Approximate values from a learned model

When amorphous SiO2/HfO2 with an oxide layer of 50% Be and 50% Tm is calculated with ML-DFT-r2SCAN (remark: a learned potential made the glass; this method failed a lab check; the HfO2 is largely crystalline), the shift in threshold voltage is -0.133 V.

When an amorphous SiO2/HfO2 gate stack with 75% Te–25% Be oxide dipole layer is calculated with ML-DFT-r2SCAN (remark: a learned potential made the glass; this method failed a lab check; the HfO2 is largely crystalline), the shift in threshold voltage is -0.705 V.

We ran ML-DFT-r2SCAN on an amorphous SiO2/HfO2 gate stack with 75% Na–25% Bi oxide dipole layer (remark: a learned potential made the glass; this method failed a lab check; the HfO2 is largely crystalline) and found that its shift in threshold voltage is -1.460 V.

When amorphous SiO2/HfO2 with an oxide layer of 75% Mo and 25% Mg is calculated with ML-DFT-r2SCAN (remark: a learned potential made the glass; this method failed a lab check; the HfO2 is largely crystalline), the shift in threshold voltage is -0.246 V.

When a-SiO2/a-HfO2 (V oxide layer, 3.6×10¹⁴ cations cm⁻²) is calculated with ML-DFT-r2SCAN (remark: a learned potential made the glass; this method failed a lab check; the HfO2 is largely crystalline), the shift in threshold voltage is -0.233 V.

We ran ML-DFT-r2SCAN on an amorphous SiO2/HfO2 gate stack with 75% Na–25% Pb oxide dipole layer (remark: a learned potential made the glass; this method failed a lab check; the HfO2 is largely crystalline) and found that its shift in threshold voltage is -1.461 V.

We ran ML-DFT-r2SCAN on an amorphous SiO2/HfO2 gate stack with 3.6×10¹⁴ cations/cm² in its 50% Gd–50% Sc oxide dipole layer (remark: a learned potential made the glass; this method failed a lab check; the HfO2 is largely crystalline) and found that its shift in threshold voltage is -0.297 V.

We ran ML-DFT-r2SCAN on amorphous SiO2/HfO2 with an oxide layer of 50% Sm and 50% Sr (remark: a learned potential made the glass; this method failed a lab check; the HfO2 is largely crystalline) and found that its shift in threshold voltage is -0.892 V.

When amorphous SiO2/HfO2 with an oxide layer of 75% Bi and 25% Tc is calculated with ML-DFT-r2SCAN (remark: a learned potential made the glass; this method failed a lab check; the HfO2 is largely crystalline), the shift in threshold voltage is -0.555 V.

We ran ML-DFT-r2SCAN on an amorphous SiO2/HfO2 gate stack with 75% Ra–25% Lu oxide dipole layer (remark: a learned potential made the glass; this method failed a lab check; the HfO2 is largely crystalline) and found that its shift in threshold voltage is -0.906 V.

We ran ML-DFT-r2SCAN on amorphous SiO2/HfO2 with an oxide layer of 75% Nd and 25% V (remark: a learned potential made the glass; this method failed a lab check; the HfO2 is largely crystalline) and found that its shift in threshold voltage is -0.436 V.

When an amorphous SiO2/HfO2 gate stack with 75% Na–25% Te oxide dipole layer is calculated with ML-DFT-r2SCAN (remark: a learned potential made the glass; this method failed a lab check; the HfO2 is largely crystalline), the shift in threshold voltage is -1.372 V.

When amorphous SiO2/HfO2 with an oxide layer of 75% Ti and 25% U is calculated with ML-DFT-r2SCAN (remark: a learned potential made the glass; this method failed a lab check; the HfO2 is largely crystalline), the shift in threshold voltage is -0.181 V.

We ran ML-DFT-r2SCAN on an amorphous SiO2/HfO2 gate stack with 75% B–25% U oxide dipole layer (remark: a learned potential made the glass; this method failed a lab check; the HfO2 is largely crystalline) and found that its shift in threshold voltage is -0.265 V.

We ran ML-DFT-r2SCAN on amorphous SiO2/HfO2 with an oxide layer of 75% W and 25% Ti (remark: a learned potential made the glass; this method failed a lab check; the HfO2 is largely crystalline) and found that its shift in threshold voltage is -0.191 V.

When an amorphous SiO2/HfO2 gate stack with 50% P–50% Zr oxide dipole layer is calculated with ML-DFT-r2SCAN (remark: a learned potential made the glass; this method failed a lab check; the HfO2 is largely crystalline), the shift in threshold voltage is -0.293 V.